# Properties predicted by machine learning for possibly hypothetical materials

ordered Sr0.5Ba0.5F2 [P4/mmm, No. 123] by ML-r2SCAN -> r²SCAN bandgap excluding SOC 7.15 eV
(130) Nb2Ag9AsO12 surface [Pmc21, No. 26] by ML-r2SCAN -> predicted surface band gap 0.59 eV